# Surrogate-model predictions for real and hypothetical materials (not calculations)

We ran ML-HSE on NaRh3GeS7 (space group P63) and found that its clamped-ion dielectric permittivity ε(∞) is 8.7.

We ran ML-r²SCAN on the (100) facet of orthorhombic YAlSiO$_{5}$ (space group Pbam) and found that its E$_{vac}$ − E$_{VBM}$ is 6.46 eV.

When hexagonal NaTaS$_{3}$ (space group P6$_{3}$/mmc) is calculated with ML-HSE, the predicted energy gap is 0.29 eV.

When P-62m TaN(10-11) on P4/mmm Ca3BN3(110) is calculated with ML-r²SCAN+rVV10 with HSE06 band edges (remark: this method failed a lab check), the Schottky barrier Φ$_{n}$ is 0.15 eV.

We ran ML-r²SCAN on tetragonal LiPtPb$_{4}$ (space group I4/mcm) and found that its modulus of rigidity is 15.5 GPa.

When orthorhombic HfMnMoAl$_{3}$Si$_{3}$ (space group Fdd2) is calculated with ML-r²SCAN, the ΔH$_{f}$ is -0.37 eV atom⁻¹.

We ran ML-r²SCAN on rhombohedral Rh$_{3}$Se$_{2}$ (space group R32) and found that its bulk resistivity at room temperature is 25.0 μΩ cm.

When orthorhombic La$_{4}$O$_{4}$SeBa$_{2}$ (space group Amm2) is calculated with ML-r²SCAN (remark: without LO-TO splitting), the highest-frequency Γ mode without LO–TO splitting is 368 cm-1.

When selenium in nickel at 550 K is calculated with ML-r²SCAN, the free energy change per solute atom on segregation from the bulk to grain boundaries is -0.92 eV.

We ran ML-r²SCAN on mercury in silver at 750 K and found that its free energy change per solute atom on segregation from the bulk to grain boundaries is -0.13 eV.

When the In$_{0.625}$Ga$_{0.375}$As$_{0.25}$P$_{0.75}$/In$_{0.0625}$Ga$_{0.9375}$As$_{0.9375}$P$_{0.0625}$ heterojunction, pseudomorphic on Al$_{0.9375}$Ga$_{0.0625}$As(110) is calculated with ML-HSE06 + spin-orbit coupling (remark: this method failed a lab check), the E$_{c}$(In$_{0.0625}$Ga$_{0.9375}$As$_{0.9375}$P$_{0.0625}$) - E$_{c}$(In$_{0.625}$Ga$_{0.375}$As$_{0.25}$P$_{0.75}$) is -0.01 eV.

When triclinic K$_{3}$Mg$_{3}$H$_{14}$Ir$_{3}$ (space group P$\bar{1}$) is calculated with ML-r²SCAN, the predicted energy gap is 1.91 eV.